Calculated results with some random noise added

## silicon, interstitial Co atom directly beside C substituting for Si
approximate HSE06 results
binding energy with the Fermi level at mid-gap: -0.44 eV

## ZrSiO4, Ga in interstitial configuration in the +1 charge state, zircon-type
approximate r2SCAN results
long-range migration barrier (along [0 0 1]): 0.22 eV

## bixbyite In2O3 (Ia-3), substitutional gallium on the indium sublattice paired with a F_i interstitial
approximate HSE06 results
remark: Ga_In–F_i can rearrange into a lower defect; F_i can rearrange into a lower defect
equilibrium binding energy at the conduction band's bottom: 0.07 eV

## monoclinic ZrO2, Ca on Zr's site next to interstitial H
approximate HSE06 results
remark: the host may rearrange around Ca_Zr–H_i(+1); the host may rearrange around Ca_Zr(0)
binding energy for Ca_Zr(0) + H_i(+1) → Ca_Zr–H_i(+1): 0.44 eV

## theta-Al2O3, substitutional Si on the Al sublattice beside Hf on the Al site
approximate HSE06 results
position of the 0/-1 level above the VBM: 5.99 eV

## β-Si3N4, C substituting for N with C substituting for Si as its nearest neighbour
approximate HSE06 results
binding energy of the pair in charge state -3: -0.13 eV

## h-BN, complex of a single Si atom replacing B and a single N atom replacing B at nearest-neighbour separation
approximate HSE06 results
binding energy of the complex formed via N_B(0) + Si_B(+1) → N_B–Si_B(+1): -0.16 eV

## bixbyite Sc2O3, complex of N at an O site and Zr substituting for Sc
approximate HSE06 results
ε(+3/+2) referenced to the valence band edge: 1.55 eV

## zinc-blende GaAs, complex of a B atom occupying a Ga site and a Ga vacancy
approximate HSE06 results
remark: B_Ga–v_Ga can rearrange into a lower defect
0/-1 thermodynamic level (from VBM): -0.02 eV

## o-HfO2 (Pca21), La_Hf-Si_Hf complex
approximate HSE06 results
binding energy of the pair in charge state -1: 0.59 eV

## Hf0.5Zr0.5O2 in hafnia's polar orthorhombic form, with Hf and Zr in alternate (001) planes, one Sr atom in place of a host Hf atom paired with the Al-on-Hf substitution at nearest-neighbour distance
approximate HSE06 results
remark: the host may rearrange around Al_Hf–Sr_Hf(-1)
transition level for -1/-3 relative to the VBM: 2.03 eV

## C (Fd-3m), aluminum in place of one carbon atom next to a silicon atom occupying a carbon site
approximate HSE06 results
-1/-3 level, VBM-referenced: 5.17 eV

## 4H-SiC, Ge_Si-Si_C pair
approximate HSE06 results
remark: Ge_Si–Si_C(+1) can rearrange into a lower defect
stabilization energy of the pair in Ge_Si(0) + Si_C(+1) → Ge_Si–Si_C(+1): 0.27 eV

## orthorhombic Si2N2O, F_O-V_O complex
approximate HSE06 results
binding energy evaluated at the conduction band's bottom: -0.55 eV

## AlN (P63mc), vacancy-mediated Ga_Al (V_Al partner) carrying total charge -3, wurtzite
approximate r2SCAN results
rate-limiting migration barrier (within the (0 0 1) plane): 2.24 eV

## beta-Ga2O3, nitrogen at an oxygen site beside nitrogen at an oxygen site
approximate HSE06 results
transition level above valence band (+2/0): 1.71 eV

## wurtzite GaN, substitutional Cd on the Ga site in the first coordination shell of Mg on the Ga sublattice
approximate HSE06 results
thermodynamic 0/-1 level above the valence band: 0.07 eV

## alpha-quartz SiO2 (P3221), N substituting for O beside B replacing a Si atom
approximate HSE06 results
complex binding energy for total charge +1: 2.85 eV

## zinc-blende GaP, interstitially diffusing Cr [+1], unpaired electrons: 5
approximate r2SCAN results
kinetic barrier to long-range diffusion (in all three dimensions): 0.45 eV

## GaSb (F-43m), vacancy-assisted Fe on Ga sites (with V_Ga) in charge state -3, zinc-blende, unpaired electrons: 5
approximate r2SCAN results
rate-limiting migration barrier (in all three dimensions): 1.83 eV

## hafnon, HfSiO4, nearest-neighbor pair of silicon substituting for hafnium and nitrogen substituting for oxygen
approximate HSE06 results
remark: N_O–Si_Hf(+5) may not be converged; N_O–Si_Hf(+4) may not be converged
ε(+5/+4) above the valence band maximum: 0.49 eV

## Ge (Fd-3m), Ga migration by the vacancy mechanism, diamond-cubic, on Ge's site, paired with a vacancy of Ge, charge -2, unpaired electrons: 1
approximate r2SCAN results
remark: The final single points moved r2SCAN's barrier by -0.14 eV, so it depends on the k-points, or on which electronic state a run finds; At the lowest form or the saddle a carrier is only weakly bound, and spreads over much of the supercell; The program warned of excitonic_instability at the lowest form or on the highest hop, so an electronic state may not be the lowest
migration barrier (in all three dimensions): 0.6 eV

## InP (F-43m), interstitial Ti diffusion, zinc-blende, charge +4
approximate r2SCAN results
migration barrier (in all three dimensions): 2.66 eV

## bulk 2H-WSe2, Sn_int with charge +2
approximate r2SCAN results
remark: r2SCAN's barrier changed by -0.26 eV from the smaller supercell to the larger, so it may not be converged in the cell's size
migration barrier (within the (0 0 1) plane): 1.25 eV

## Y2O3 (Ia-3), interstitial Si diffusion, bixbyite, charge +4
approximate r2SCAN results
kinetic barrier to long-range diffusion (in all three dimensions): 2.94 eV

## cubic ZnS, Cl on the S site paired with substitutional Cl on the S sublattice
approximate HSE06 results
binding energy associated with Cl_S(+1) + Cl_S(+1) → Cl_S–Cl_S(+2): -0.11 eV